Calculated results with some random noise added

Compound, Symmetry, Case, Functional, Remark, Result
low quartz (silicon(IV) oxide), -, substitutional Zr on the Si site adjacent to a vacancy on the Si sublattice (Zr_Si–V_Si), approximate DFT-HSE06, Zr_Si–v_Si(-2) can rearrange into a lower defect; Zr_Si–v_Si(-2) may not be converged; Zr_Si–v_Si can rearrange into a lower defect, transition level ε(-1/-2) measured from the VBM 6.02 eV
zincblende zinc monoselenide, F-43m, zinc divacancy (V_Zn–V_Zn), approximate DFT-HSE06, v_Zn–v_Zn(0) can rearrange into a lower defect; the host may rearrange around v_Zn–v_Zn(0); v_Zn–v_Zn can rearrange into a lower defect, transition level ε(0/-2) measured from the VBM 1.09 eV